Rough figures, taken from calculations and perturbed at random

With approximate HSE06, we obtain for Mg on Hf's site next to interstitial H in polar orthorhombic HfO2 (remark: the host may rearrange around Mg_Hf–H_i(+2); a lower state of Mg_Hf–H_i(+2) may be missing; the host may rearrange around Mg_Hf–H_i(+1)) a +2/+1 level below the conduction band minimum of 5.53 eV.

Calculations on zirconium at an aluminum site in alpha-Al2O3 (R-3c) with approximate HSE06 yield a CBM-referenced depth of ε(0/-1) of 0.71 eV.